This document contains no calculations or measurements, only machine-learned estimates of what each named method would give. Some random noise has been added.

With ML-predicted HSE06, the pair binding energy (neutral charge states, negative if unbound) for an interstitial O atom and the Co-on-Ge substitution in adjacent positions in the SiGe, ordered as zinc blende (the real alloy is random) lattice is 0.5 eV.
Note that the ML-predicted r2SCAN+rVV10 relaxed adhesion energy (work per area to split the interface, minimized over which surface keeps the impurity) for the Sn(100)/B-ended aluminium diboride-type HfB2(0001) stack with 8.8 atoms/nm² of H between the layers (remark: this method has passed no lab check, and failed one on pairs that react) is about 0.8 J/m².
[ML-predicted r2SCAN] The interfacial dopant segregation energy for the Be_Si substitutional defect at the junction of HfW2 (relaxed from COD 1538989) and Si(110) (remark: an idealized interface) is about -2.6 eV.
Note on the TiN(001)-on-bixbyite-type Y2O3(110) interface carrying H at a coverage of 1/4 ML (remark: this method failed a lab check: a work of adhesion's change between two substrates): interfacial work of separation (both surfaces relaxed, impurity retained by the one that binds it more strongly) with ML-predicted r2SCAN+rVV10 is 1.1 J/m2.
Based on ML-predicted HSE06, the pair stabilization energy (energy saved by combining two neutral defects into a neutral complex) for WS2 (P63/mmc) containing the Ge_W substitutional defect and interstitial Li as nearest neighbours is estimated at 1.23 eV.
In the ML-predicted HSE06 description of the Hf_i defect next to the N-on-Si substitution in SiGe, the association energy (energy released on pairing, with all species neutral) is about 2.6 eV.
Within ML-predicted HSE06, the pair binding energy (neutral charge states, negative if unbound) for the F_i defect with one Ru atom in an interstitial position as its nearest neighbour in silicon comes to 0.8 eV.
Turning to a complex of a single Na interstitial and the Nb_Mo substitutional defect at nearest-neighbour separation in bulk 2H-MoS2 (remark: all defects neutral), the ML-predicted HSE06 binding energy amounts to 1.3 eV.
In the ML-predicted r2SCAN description of a layer of Al(111) on a substrate of β-silicon nitride-type Si3N4(10-10) with 9.1 atoms of S per square nanometre sandwiched between them (remark: not checked against measurements), the work of separation is 1.5 J/m2.
For an extra Pd atom between lattice sites at an interface site in the NiSi/SiGe(001) stack (remark: an idealized interface), we find the ML-predicted r2SCAN interfacial dopant segregation energy to be -1.30 eV.
As for the Ir(111)/spinel-type ZnGa2O4(001) junction incorporating 2.9 Cl atoms per square nanometre (remark: not checked against measurements), the film-substrate work of separation (including relaxation, with the impurity remaining on the surface where it is more stable) with ML-predicted r2SCAN comes out at 0.13 J/m2.
Entry for one Co atom in place of a host Ga atom and Cr occupying one Ga site on neighbouring sites in InGaAs2 (P-4m2): ML-predicted HSE06 pair stabilization energy (energy saved by combining two neutral defects into a neutral complex) = about 0.46 eV.
If ML-predicted HSE06 is used for the 1NN complex of the Na_i defect with an interstitial Li atom in 4H-SiC, the resulting pair stabilization energy (energy saved by combining two neutral defects into a neutral complex) is about 1.1 eV.
Our ML-predicted r2SCAN+rVV10 estimate of the film-substrate work of separation (including relaxation, with the impurity remaining on the surface where it is more stable) for MoO2(010) (tugarinovite structure) covered first with 8.4e14 S atoms per square centimetre and then with Ag(111) (remark: this method has passed no lab check, and failed one on pairs that react) is 0.8 J/m2.
